# Values estimated by a neural network for possibly hypothetical materials

compound; symmetry; case; functional; remark; transition level ε(−1/0) measured from the VBM [eV]
Zn3BeTe4; P-43m, cubic; substitutional lithium impurity at the beryllium site; ML-DFT-HSE06; further charges may be stable; 0.08
CuZn2AlS4; I-42m, tetragonal; substitutional phosphorus impurity at the sulfur site; ML-DD-RSH-CAM; further charges may be stable; 1.97
Li2SbNbO6; R3, rhombohedral; antisite niobium on the antimony sublattice; ML-r2SCAN with HSE06 band edges; further charges may be stable; 4.54
Hf2TiS6; C2/m, monoclinic; substitutional indium impurity at the hafnium site; ML-r2SCAN+rVV10 with HSE06 band edges; further charges may be stable; 0.03